In₆PdRa₂ in P-3m1, (01-12) surface plane by ML-r2SCAN → work function Φ 3.15 eV
PtMoNiO₆ in P-31c, Va_Mo⁰, Mo-rich conditions by ML-r2SCAN → E_form 11.06 eV